Surrogate-model predictions for materials that may not exist

[ML-r2SCAN+D3] a-As39Se46Te15 (remark: a learned potential made the glass): form. energy = 0.0 eV atom⁻¹
[ML-r²SCAN] a-Si0.67Y0.33O1.835 (remark: a learned potential made the glass): form. energy = -3.2 eV atom⁻¹
[ML-r2SCAN+D3] a-S54Sb28Te18 (remark: a learned potential made the glass): form. energy = -0.1 eV atom⁻¹
[ML-r2SCAN+D3] a-S50Sc31Se19 (remark: a learned potential made the glass): form. energy = -1.3 eV atom⁻¹
[ML-r²SCAN] amorphous Si52Ta31Mg17 oxide (remark: a learned potential made the glass): form. energy = -2.9 eV atom⁻¹
[ML-r²SCAN] a-SrSiYOxNy (Sr:Si:Y = 58:24:18, O:N = 80:20) (remark: a learned potential made the glass): form. energy = -2.7 eV atom⁻¹
[ML-r2SCAN+D3] a-Ga15Ge37Se34Te14 (remark: a learned potential made the glass): form. energy = -0.2 eV atom⁻¹
[ML-r2SCAN+D3] a-Ca16Ge34Sb12Se38 (remark: a learned potential made the glass): form. energy = -0.4 eV atom⁻¹
[ML-r2SCAN+D3] amorphous As43Ge20Se24S13 (remark: a learned potential made the glass): form. energy = 0.0 eV atom⁻¹
[ML-r2SCAN+D3] a-As31Ga6S47Se16 (remark: a learned potential made the glass): form. energy = -0.1 eV atom⁻¹
[ML-r2SCAN+D3] amorphous Si41As21Te38 (remark: a learned potential made the glass): form. energy = 0.0 eV atom⁻¹
[ML-r²SCAN] amorphous Al60Si40 oxynitride with 20% N (remark: a learned potential made the glass): form. energy = -2.6 eV atom⁻¹
[ML-r²SCAN] a-B0.85Ti0.15O1.575 (remark: a learned potential made the glass): form. energy = -2.7 eV atom⁻¹
[ML-r2SCAN+D3] a-As10Ga5Se76Si9 (remark: a learned potential made the glass): form. energy = -0.1 eV atom⁻¹
[ML-r²SCAN] a-La0.69Si0.25Mg0.06O1.595 (remark: a learned potential made the glass): form. energy = -3.5 eV atom⁻¹
[ML-r2SCAN+D3] a-As13Ga17Ge21Se35Te14 (remark: a learned potential made the glass): form. energy = -0.2 eV atom⁻¹
[ML-r²SCAN] amorphous Y51As44Mg5 oxynitride with 40% N (remark: a learned potential made the glass): form. energy = -2.2 eV atom⁻¹
[ML-r²SCAN] amorphous Si85Al15 oxide (remark: a learned potential made the glass): form. energy = -2.9 eV atom⁻¹
[ML-r²SCAN] amorphous Si69Ta16Al15 oxide (remark: a learned potential made the glass): form. energy = -2.9 eV atom⁻¹
[ML-r2SCAN+D3] a-Ga7Se50Si27Te16 (remark: a learned potential made the glass): form. energy = -0.3 eV atom⁻¹
[ML-r²SCAN] a-TeSrOxNy (Te:Sr = 92:8, O:N = 82:18) (remark: a learned potential made the glass): form. energy = -1.3 eV atom⁻¹
[ML-r2SCAN+D3] a-As13Se35Si20Te32 (remark: a learned potential made the glass): form. energy = -0.1 eV atom⁻¹
[ML-r²SCAN] a-Si0.81Al0.19O1.905 (remark: a learned potential made the glass): form. energy = -2.9 eV atom⁻¹
[ML-r²SCAN] amorphous Ta58Sr39Si3 oxide (remark: a learned potential made the glass): form. energy = -3.1 eV atom⁻¹